Estimates, from a fitted model

ML-estimated formation enthalpy [eV/atom]
Sr3PbO6: -2.36
HfTl2Al: -0.11
CrHO: -1.23
AgSb (P21/c, #14): 0.02
RuP2O7 (Pa-3, #205): -2.00
Tb5Ga: -0.30
CuRuF6: -1.87
Ce5Al3: -0.39